Learned estimates of DFT results (not simulated directly).

formula; symmetry; system; functional; heat-carrier mean free path (median) [nm]
SmCrO4F; P21/c; absolute temperature 300 K; ML-r²SCAN; 15.6
Ba2C3O8; P21; absolute temperature 300 K; ML-r²SCAN; 12.1
LuScO3; Pnma; absolute temperature 300 K; ML-r²SCAN; 18.8
ordered GaTe0.5S0.5; P3m1; absolute temperature 300 K; ML-r2SCAN+rVV10; 73